Within ML-DFT (r2SCAN), Ba2Sr2Mg2Sn6Ir3 (I4/mcm) is found to have a formation energy with spin-orbit coupling of -0.57 eV/atom.